Estimates from a network trained on simulations for possibly hypothetical materials:

According to ML-r2SCAN+U, monoclinic Sc2In2CoRhF12 (space group #5) (remark: without LO-TO splitting) has a highest phonon wavenumber at q = 0 (without LO–TO splitting) of 547 cm^-1. According to ML-r2SCAN with HSE06's shift, amorphous Hf72Zr16Bi7Ti5 oxide (remark: a learned potential made the glass; this method failed a lab check) has an estimated optical gap E_opt from Tauc extrapolation of 4.5 eV. At the ML-r²SCAN level, a largely disordered PtSc/HfO2 stack (remark: a learned potential made the glass) shows a rigid work of separation of 4.0 J/m². According to ML-r2SCAN with HSE06 band edges, a TaPd2 contact on InP(110) (remark: this method failed a lab check) has an E_c − E_F at the interface of 0.3 eV. At the ML-r²SCAN level, W60Al40 glass (remark: a learned potential made the glass) shows a density of 12.8 g/cm³. At the ML-r2SCAN+rVV10 level, triclinic CdIn3AsTe4 (space group #1) shows a static dielectric constant κ of 12. According to ML-r²SCAN, AlCoAu2 (space group I4/mmm) has an ω_p of 4.8 eV. At the ML-HSE level, triclinic SrMgMn(AsO4)2 (space group #2) shows an estimated band gap E_g of 3.8 eV. According to ML-r2SCAN+rVV10, Cu2SnTe3(010) (Imm2) on Si(111) (Fd-3m) (remark: this method failed a lab check) has a work of separation W_sep of 1.6 J/m². According to ML-r2SCAN with hybrid band edges, Al0.8Dy0.2O1.5 in contact with 4H-SiC (remark: a learned potential made the glass; this method failed a lab check; 4f levels left out) has a barrier height for electrons going from the semiconductor to the insulator of 0.9 eV. According to ML-HSE06 with spin–orbit coupling, Si0.9375Ge0.0625/In0.1875Al0.75Ga0.0625As0.5Sb0.5 on Ge(110) (remark: this method failed a lab check) has a barrier height for holes going from the first layer to the second layer of -0.4 eV. According to ML-r²SCAN, La4HoIn5BIr5 (space group Pm) (remark: without LO-TO splitting) has a highest phonon wavenumber at q = 0 (without LO–TO splitting) of 441 cm^-1. At the ML-r²SCAN level, tetragonal Nb4BBi2 (space group #87) (remark: without LO-TO splitting) shows a highest phonon wavenumber at q = 0 (without LO–TO splitting) of 589 cm^-1. At the ML-r²SCAN level, monoclinic Na4Sr2SiP4 (space group #9) (remark: without LO-TO splitting) shows a highest phonon wavenumber at q = 0 (without LO–TO splitting) of 449 cm^-1. At the ML-r2SCAN+rVV10 with HSE06 band edges level, Tc(0001) (P6_3/mmc) deposited on Ca2Si(001) (Pnma) (remark: this method failed a lab check) shows an E_c − E_F at the interface of 0.4 eV. According to ML-r²SCAN, the (001) surface of orthorhombic TeZnGe (space group #47) has a surface energy γ of 0.3 J/m². At the ML model of a learned potential level, amorphous Si77Sc23 oxynitride with 37% N shows a density of 2.9 g/cm³. At the ML-r2SCAN+rVV10 level, monoclinic CsKSiTeS2 (space group #12) shows an estimated band gap E_g of 2.4 eV. At the ML-HSE level, monoclinic La2NiS4 (space group #14) shows an optical dielectric constant of 7.1. At the ML-r2SCAN+rVV10 level, amorphous 88.3SnO2-6.7P2O5-5Bi2O3 (mol%) (remark: a learned potential made the glass) shows a formation energy relative to the pure elements of -1.8 eV per atom. At the ML-r2SCAN with HSE06 band edges level, a CaGe contact on AlGaAs2(001) (remark: this method failed a lab check) shows an E_c − E_F at the interface of 0.6 eV. At the ML-GGA-PBEsol level, SrGd3Zr8Ti4Zn4O14 (space group I4/mmm) shows a B_0 of 158 GPa. At the ML-vdW-DF-cx level, orthorhombic Ag2MnSe3S (space group #69) shows a formation energy from the elements of -0.2 eV per atom. At the ML-r²SCAN level, monoclinic Ta4CN (space group #12) shows a formation energy from the elements of -0.8 eV per atom. According to ML-r2SCAN+rVV10 with HSE06 band edges, R-3m Ba3V2O8(0001) on P63/mmc InSe(0001) has a barrier height for holes going from the film to the substrate of 0.0 eV. According to ML-r²SCAN, the (10-10) surface of trigonal Ca2Mg9Ga9 (space group #164) has a surface energy γ of 0.7 J/m². According to ML-r²SCAN, rhombohedral Sc3GaO6 (space group #148) has an estimated band gap E_g of 5.0 eV. At the ML-r2SCAN+rVV10 level, amorphous 78.6La2O3-21.4ZrO2 (mol%) (remark: a learned potential made the glass) shows a Young's modulus of elasticity of 82 GPa. At the ML-r²SCAN level, the Zn impurity in Al at T = 500 K shows a free energy of grain boundary segregation of -0.2 eV. At the ML-r2SCAN+rVV10 level, Imm2 SrSi6N8(010) on I4/mcm Mo2B(001) (remark: this method failed a lab check) shows a work of separation W_sep of 3.4 J/m². According to ML-r²SCAN, a LaSi contact on AlGaN2(000-1) has an interfacial energy γ of 0.5 J/m². According to ML-HSE06 with spin–orbit coupling, the InxAl1−xSb (x = 0.0625)/In0.1875Al0.625Ga0.1875As0.1875Sb0.8125 interface, coherently strained to (001)-oriented GaSb (remark: this method failed a lab check) has a barrier height for holes going from the first layer to the second layer of 0.0 eV.